Estimated by a model fitted to DFT

Co(101̄0) (P6₃/mmc)/Bi₂O₂Se(112) (I4/mmm) interface by ML-estimated r²SCAN+rVV10 (remark: this method failed a lab check: work of separation) => interfacial work of separation 1.57 J/m2
Ti(101̄1) (P6₃/mmc)/YSi(001) (Cmcm) interface by ML-estimated r²SCAN+rVV10 => interfacial work of separation 2.92 J/m2
Rh(001)/N-terminated tungsten carbide-structured TaN(101̄2) by ML-estimated r²SCAN+rVV10 (remark: this method has passed no lab check, and failed one on pairs that react) => interfacial work of separation 3.04 J/m2
Fm-3m Ir(110) on I41/amd YPO4(100) by ML-estimated r²SCAN+rVV10 (remark: this method failed a lab check: work of separation) => interfacial work of separation 1.01 J/m2
RuAl(110)/quartz-structured SiO₂(0001) by ML-estimated r²SCAN+rVV10 (remark: this method failed a lab check: a work of adhesion's change between two substrates) => interfacial work of separation 0.32 J/m2
Ti₂AlC(0001) (P6₃/mmc)/Pt₂Si(112) (I4/mmm) interface by ML-estimated r²SCAN+rVV10 => interfacial work of separation 4.59 J/m2
P-6m2 ZrTe(10-10) on P4/nmm LaCuOS(001) by ML-estimated r²SCAN+rVV10 (remark: this method failed a lab check: work of separation) => interfacial work of separation 1.14 J/m2
V₂Se₉(110) (C2/c)/PdSe₂(001) (Pbca) interface by ML-estimated r²SCAN+rVV10 => interfacial work of separation 0.24 J/m2